Surrogate-model predictions

monoclinic HfO2, O vacancy as a nearest neighbour of a single Fe interstitial; ML-predicted HSE06 (remark: shallow levels aren't counted); CBM-referenced depth of ε(+3/+2): 2.94 eV
α-quartz SiO2, interstitial N as a nearest neighbour of a single Sr atom replacing Si; ML-predicted HSE06; binding energy at E_F = the valence band's top: 1.02 eV